# Machine-learning estimates for possibly hypothetical materials (not calculations)

crystalline TaNb–a-HfSiO₄ interface, interfacial oxygen 2 nm⁻²
functional: ML-DFT (r2SCAN)
remark: a learned potential made the glass; this method failed a lab check
effective work function: 4.12 eV

amorphous In86Ta14 oxide
functional: ML-r2SCAN+rVV10
remark: a learned potential made the glass
density: 7.17 g/cm³